{"formula": "Ca3Au2Ga4", "sg": "#12", "xc": "ML-r2SCAN", "Drude plasma frequency calculated with r2SCAN [eV]": 3.96}
{"formula": "C2/c strontium germanate (11-1)/P63cm gadolinium indate (10-10) interface", "xc": "ML-r²SCAN+rVV10", "remark": "this method failed a lab check", "interface separation energy [J/m^2]": 1.17}
{"formula": "R-3m antimony(0001)/Cmc21 disilicon dinitride oxide (110)", "xc": "ML-r²SCAN+rVV10 with HSE06 band edges", "remark": "this method failed a lab check", "n-type SBH [eV]": 4.19}
{"formula": "BaAg2GeSe4", "sg": "#23", "case": "Ta_Ge defect, in the growth environment that most promotes this defect", "xc": "ML-r²SCAN+rVV10 with HSE06 band edges", "remark": "further charges may be stable", "formation energy (EF = Eg/2) [eV]": 1.35}
{"formula": "Mn6AuSe", "sg": "#4", "case": "paired Au-on-Mn and Mn-on-Au antisites, charge: 0", "xc": "ML-r2SCAN", "total energy change on exchanging the positions of two nearby atoms [eV]": 0.09}
{"formula": "NiSc deposited on amorphous hafnium silicate", "xc": "ML-r2SCAN", "remark": "a learned potential made the glass; this method failed a lab check", "effective work function [eV]": 3.77}
{"formula": "KNaLi2Mg2Si2S8", "sg": "#29", "xc": "ML-HSE06", "estimated band gap [eV]": 4.50}
{"formula": "MgSiP2", "sg": "#122", "case": "W_Si defect", "xc": "ML-r²SCAN with HSE06 band edges", "remark": "further charges may be stable", "acceptor ionization energy (0/-) [eV]": 1.92}
{"formula": "Bi2AsP(11-28) surface", "sg": "#194", "xc": "ML-r2SCAN", "surface energy per unit area [J/m^2]": 0.36}
{"formula": "CuGeO3", "sg": "R-3", "case": "neutral Ge vacancy, Ge-rich", "xc": "ML-r2SCAN", "formation energy E_f [eV]": 9.30}
{"formula": "a-SiO2/(Mg,Mo)Ox/a-HfO2 (Mg:Mo = 75:25 in the interlayer)", "xc": "ML-r2SCAN", "remark": "a learned potential made the glass; this method failed a lab check; the HfO2 is largely crystalline", "threshold voltage shift ΔVth [V]": -0.279}
{"formula": "SnGeSi2", "sg": "I-42d", "case": "(110) surface", "xc": "ML-r2SCAN", "surface energy per unit area [J/m^2]": 1.19}